Estimates, from a fitted model

# ML-estimated ion-clamped dielectric constant
O₅TiYb₂, 3.96
MnSc₂O₄ (space group Fd3̄m, no. 227), 3.90
Pb₀.₈₇Sn₀.₁₃Te, 34.4
Na₂Li₈Pb₃O₁₁, 3.83
K₀.₁Ag₀.₉Cl, 3.66
Al₂Ag₃Cl₉, 2.78
Fe₀.₈₉Cu₀.₁₁Cr₂S₄, 11.9
In₀.₁₃Ga₀.₈₇Sb, 14.9